Estimates from a network trained on simulations for real and hypothetical materials (not simulated directly)

crystal  space group  functional  result
MoO6Y2  P2/c  ML-r²SCAN, quasi-harmonic to first order  αV/3 at 300 K (r2SCAN) 8.6 ×10⁻⁶ K⁻¹
YGa contact to AlGaN2(0001)  -  ML-r2SCAN  interface energy 0.62 J/m^2